Estimates only: a machine-learned model predicted what each named method would give, and no value below is a calculation or measurement. Some random noise has been added.

Checked the ML-predicted r2SCAN segregation energy (negative when the best interface site is more stable than a site inside the semiconductor) for one Al atom in place of a host Si atom at the Si(111) face beneath a layer of Yb3Ge5 (remark: an idealized interface) and got -1.2 eV.
Note on substitutional C at the interface between amorphous Hf0.5Zr0.5O1.45N0.36 and Si(001) (remark: an idealized interface; a learned potential made the glass): interface segregation energy (lowest-energy interface site minus semiconductor bulk site) with ML-predicted r2SCAN is -0.8 eV.
ML-predicted HSE06 | a defect pair in WSe2 (P63/mmc) with an extra Ti atom between lattice sites next to an interstitial Cl atom | binding energy (cost of moving the two defects far apart, all species neutral) | 1.6 eV
For the nearest-neighbour configuration of one Al atom in an interstitial position and one Cu atom in an interstitial position in bixbyite Y2O3, ML-predicted HSE06 gives the neutral-pair binding energy as 1.0 eV.
The ML-predicted HSE06 number for the binding energy (drop in energy from two distant neutral defects to one neutral pair) of H at a site normally held by O and the Cl-on-O substitution side by side in rhombohedral LaAlO3 is 2.7 eV.
The neutral-pair binding energy (positive when the pair is more stable than its separate neutral parts) that ML-predicted HSE06 assigns to interstitial Na as a nearest neighbour of interstitial Na in germanium is 0.6 eV.
In the case of Ni(001) bonded to N-ended ε-TaN-type TaN(11-21) with C at 14.3 atoms per nm² in between (remark: not checked against measurements), the relaxed separation energy per unit area from ML-predicted r2SCAN is 1.4 J/m2.
Applied to the NiAl(110)-on-Ta-ended CuAl2-type Ta2B(001) interface carrying F impurities at 1.2e15 cm⁻² (remark: this method has passed no lab check, and failed one on pairs that react), ML-predicted r2SCAN+rVV10 gives the relaxed adhesion energy (work per area to split the interface, minimized over which surface keeps the impurity) as 0.38 J/m².
Evaluating the work of separation after relaxation for the Au(001)/HfGeO4(001) (scheelite structure) interface after the addition of 5.1 H atoms per square nanometre (remark: not checked against measurements) with ML-predicted r2SCAN gives about 0.1 J/m².
If ML-predicted r2SCAN+rVV10 is used for Ni(111) in contact with rutile-type TiO2(101) across an interface containing 12.0 S atoms per square nanometre (remark: this method failed a lab check: a work of adhesion's change between two substrates), the resulting relaxed separation energy per unit area is about 0.3 J/m².
For Sb on a host lattice site located at the Ge(110)/ZrSi boundary (remark: an idealized interface), the interface segregation energy at the ML-predicted r2SCAN level of theory is about -1.39 eV.
For the segregation energy (negative when the best interface site is more stable than a site inside the semiconductor) of one B atom in an interstitial position at an interface site in the ReSi/Si(111) stack (remark: an idealized interface), ML-predicted r2SCAN yields -2.8 eV.
Next is a defect pair in monoclinic HfO2 with one Ca atom in place of a host Hf atom next to P substituting for O, where ML-predicted HSE06 puts the defect-pair binding energy (all species neutral, positive for attraction) at about 3.15 eV.
The ML-predicted HSE06 pairwise binding energy for the nearest-neighbour pair of one F atom in an interstitial position and a single C atom replacing P in zinc-blende GaP (remark: all defects neutral) is 0.3 eV.
Using ML-predicted HSE06, we find that the neutral-pair binding energy for silicon containing substitutional Y and substitutional Ni on the Si site as nearest neighbours is about 1.91 eV.
The ML-predicted HSE06 data give the neutral-pair binding energy for a pair of adjacent defects in GaSb comprising Al on the Ga sublattice and one Re atom in place of a host Ga atom as 0.1 eV.
